# Surrogate-model predictions for real and hypothetical materials

non-crystalline SnNH (atomic ratio Sn:N:H = 69:17:14, mass density 2.341 g cm⁻³) was studied in ML-r2SCAN+rVV10 (remark: a learned potential made the glass), where its formation energy per atom (E_form) equals 0.16 eV per atom.

Within ML-r2SCAN+rVV10, amorphous Ge31P12Se57 (remark: a learned potential made the glass) is found to have a formation energy per atom (E_form) of -0.12 eV per atom.

amorphous Zn59Hf27Al14 oxide was studied in ML-r2SCAN+rVV10 (remark: a learned potential made the glass), where its formation energy per atom (E_form) equals -2.53 eV per atom.

non-crystalline Al33.4Y9.4O42.9N14.3 was studied in ML-r2SCAN+rVV10 (remark: a learned potential made the glass), where its formation energy per atom (E_form) equals -2.84 eV per atom.

Within ML-r2SCAN+rVV10, non-crystalline Al19.4Zr12.8Si4.4O63.4 (remark: a learned potential made the glass) is found to have a formation energy per atom (E_form) of -3.34 eV per atom.

Within ML-r2SCAN+rVV10, non-crystalline Si25.2Al9.8O65 (remark: a learned potential made the glass) is found to have a formation energy per atom (E_form) of -2.99 eV per atom.

Within ML-DFT-r2SCAN, a-Zr3Cu (remark: a learned potential made the glass) is found to have a formation energy per atom (E_form) of 0.03 eV per atom.

amorphous Si81La14Ni5 oxynitride with 49% N was studied in ML-r2SCAN+rVV10 (remark: a learned potential made the glass), where its formation energy per atom (E_form) equals -2.07 eV per atom.

a-NiTa (atomic ratio Ni:Ta = 76:24) was studied in ML-DFT-r2SCAN (remark: a learned potential made the glass), where its formation energy per atom (E_form) equals -0.14 eV per atom.

Within ML-DFT-r2SCAN, a-WCu (atomic ratio W:Cu = 58:42) (remark: a learned potential made the glass) is found to have a formation energy per atom (E_form) of 0.42 eV per atom.

non-crystalline AlTeSe (atomic ratio Al:Te:Se = 29:20:51) was studied in ML-r2SCAN+rVV10 (remark: a learned potential made the glass), where its formation energy per atom (E_form) equals -0.54 eV per atom.

Within ML-r2SCAN+rVV10, non-crystalline CuSiNH (atomic ratio Cu:Si:N:H = 17:21:11:51, mass density 2.273 g cm⁻³) (remark: a learned potential made the glass) is found to have a formation energy per atom (E_form) of -0.05 eV per atom.

non-crystalline Si21.2B13.2Na2.2O63.4 was studied in ML-r2SCAN+rVV10 (remark: a learned potential made the glass), where its formation energy per atom (E_form) equals -2.80 eV per atom.

Within ML-r2SCAN+rVV10, amorphous Hf86Mg14 oxynitride with 7% N (remark: a learned potential made the glass) is found to have a formation energy per atom (E_form) of -3.50 eV per atom.

Within ML-DFT-r2SCAN, non-crystalline FeSiBC (atomic ratio Fe:Si:B:C = 8:57:29:6) (remark: a learned potential made the glass) is found to have a formation energy per atom (E_form) of 0.25 eV per atom.

Within ML-r2SCAN+rVV10, non-crystalline Zr29.1Si6.1Hf5.7O13.6N45.5 (remark: a learned potential made the glass) is found to have a formation energy per atom (E_form) of -2.04 eV per atom.